Estimates, from a fitted model

For each compound: ML-estimated E_g [eV]; ML-estimated highest zone-center phonon frequency [cm⁻¹]
Ga0.6Al1.4S3 (gallium aluminum sulfide): 3.57 500
In0.2Al0.8Sb (indium aluminum antimonide) (F-43m, no. 216): 1.51 330
Cd3(B25C4)2: 2.17 1400
Ga2GeS5: 2.99 430
Sb1.88Ga0.12S3: 1.67 350
K3AsW3O13: 3.58 1000
CoSbClO2: 2.72 670
Ba0.76Sr0.24O (barium strontium oxide): 4.17 260
Be3Re2Fe2Ge6O22: 2.33 1000
CuSb0.49Bi0.51S2: 1.16 330
InCuSe1.21S0.79: 1.12 310
Cs2Si0.1CdGe0.9S4 (I-42m, no. 121): 3.25 460
CaZrO0.2S2.8: 2.23 440
Be0.85Mg0.15GeN2: 4.55 870
CdAg2SnO4 (cadmium silver tin oxide): 2.00 640
AgAl0.94Ga0.06Te2 (silver aluminum gallium telluride): 2.15 320
Zn0.01Al0.99As0.99Se0.01: 2.25 380
Y2NF3 (C2/m, no. 12): 3.94 560
Ba3MnS4.75Se0.25: 1.74 400
Y3Ge2BrO8: 4.92 850
MgNiPtO4: 2.44 670
BiCl0.06I2.94: 1.80 170
HFe(WO4)2: 2.39 1600
K3Ta2As0.98V0.02S11 (Cc, no. 9): 2.15 500
K3Rb2LaSiAs4: 1.27 400
Cs2MgSn3S8 (cesium magnesium tin sulfide) (P212121, no. 19): 2.63 420
NbCu3Se0.07S3.93: 2.57 430
LaTi0.9Sc0.1O3 (lanthanum titanium scandium oxide) (Pnma, no. 62): 0.23 670
Zn0.1Hg0.9Te (zinc mercury telluride) (F-43m, no. 216): 0.15 160
KRb2BiCl6: 3.28 260
Ru5O7Cl: 0.68 680
KSbWS6: 1.94 480